AlSn2Se4 in Fd-3m was studied in ML-r²SCAN, where its plasma frequency equals 2.4 eV.
RuAg14Cu in P4/mmm was studied in ML-r²SCAN, where its plasma frequency equals 5.0 eV.
Ag3ZnGa3 in P6_3/m was studied in ML-r²SCAN, where its plasma frequency equals 6.4 eV.
TaNbV2FeRu3 in Fm-3m was studied in ML-r2SCAN, from the Fermi surface, where its mean plasma frequency equals 3.8 eV.
Within ML-r²SCAN, LaMnPtSi2 in I-4m2 is found to have a plasma frequency of 2.7 eV.
CaIrZnGa in Cmc21 was studied in ML-r²SCAN, where its plasma frequency equals 4.3 eV.
NdCu2Ga2 in P2/m was studied in ML-r²SCAN, where its plasma frequency equals 5.0 eV.
Within ML-r²SCAN, MgMnCoSi in F-43m is found to have a plasma frequency of 4.5 eV.
YFe7Sn8S15 in P1 was studied in ML-r²SCAN, where its plasma frequency equals 0.7 eV.
Within ML-r2SCAN+rVV10, Ba6Ge2ON in P2_1/c is found to have a plasma frequency of 1.4 eV.
Cu3Nb(PO4)4 in Pm was studied in ML-r²SCAN, where its plasma frequency equals 0.7 eV.
Y3CoSi5 in Fdd2 was studied in ML-r²SCAN, where its plasma frequency equals 2.6 eV.